Machine-learning estimates, not calculations

film of Ir(111) on PdTe(0001) by ML-predicted r²SCAN+rVV10 => W_sep 3 J/m^2
film of CuSe2(010) on LiF(100) by ML-predicted r²SCAN+rVV10 (remark: this method failed a lab check: work of separation) => W_sep 0.2 J/m^2
film of Cu2GeTe3(101) on cubic HfO2(111) by ML-predicted r²SCAN+rVV10 (remark: this method failed a lab check: work of separation) => W_sep 0.6 J/m^2
Zn(0001)/WO2(100) interface by ML-predicted r²SCAN+rVV10 (remark: this method has passed no lab check, and failed one on pairs that react) => W_sep 0.8 J/m^2
film of ThSe2(101) on SrBiO3(010) by ML-predicted r²SCAN+rVV10 => W_sep 1.2 J/m^2
Fm-3m DyH2(110) on Cmcm MgTi2O5(001) by ML-predicted r²SCAN+rVV10 (remark: this method failed a lab check: work of separation) => W_sep 1.8 J/m^2
Imma BaAg2(011) on F-43m ScNiBi(100) by ML-predicted r²SCAN+rVV10 (remark: this method failed a lab check: work of separation) => W_sep 1.3 J/m^2
film of Pt(110) on CuS2(110) by ML-predicted r²SCAN+rVV10 => W_sep 2.6 J/m^2